{"compound": "(100) MgSc3MoW2N7 surface", "space_group": "No. 99", "method": "ML-r2SCAN", "work function [eV]": 3.07}